Estimated by a model fitted to DFT

* Pd(001) on a Pd₂Si(0001) substrate: ML-predicted r²SCAN+rVV10 (remark: this method has passed no lab check, and failed one on pairs that react) interfacial work of separation 3.38 J/m2
* Hf(0001) on a W₂C(101) substrate: ML-predicted r²SCAN+rVV10 (remark: this method has passed no lab check, and failed one on pairs that react) interfacial work of separation 4.77 J/m2
* D022 NbGa₃(112) with a bcc Ta(110) overlayer: ML-predicted r²SCAN+rVV10 interfacial work of separation 4 J/m2
* P63/mmc K3Sb(0001) on I4/m Ba2CaWO6(101): ML-predicted r²SCAN+rVV10 interfacial work of separation 1.21 J/m2
* cubic AlAs(110) with a cubic K₂SiF₆(111) overlayer: ML-predicted r²SCAN+rVV10 interfacial work of separation 0.17 J/m2
* α-GaGeTe(0001) with a cubic BeS(111)A overlayer: ML-predicted r²SCAN+rVV10 interfacial work of separation 0.3 J/m2
* cubic BP(110) with a cubic TiC(100) overlayer: ML-predicted r²SCAN+rVV10 (remark: this method failed a lab check: work of separation) interfacial work of separation 1.82 J/m2
* P21/m V2O5(001) on R-3m Sr2NI(0001): ML-predicted r²SCAN+rVV10 interfacial work of separation 0.15 J/m2
* Fm-3m LaH2(111) on P-3m1 MgAl2C2(0001): ML-predicted r²SCAN+rVV10 (remark: this method failed a lab check: work of separation) interfacial work of separation 0.98 J/m2
* Pm-3m Na3OCl(110) on Pnma YScO3(100): ML-predicted r²SCAN+rVV10 interfacial work of separation 0.82 J/m2
* hexagonal SrAg₅(10-10) with a hexagonal NbN(10-10) overlayer: ML-predicted r²SCAN+rVV10 interfacial work of separation 1.95 J/m2
* Cu(111) on a ZnO(10−10) substrate: ML-predicted r²SCAN+rVV10 (remark: this method failed a lab check: a work of adhesion's change between two substrates) interfacial work of separation 1.6 J/m2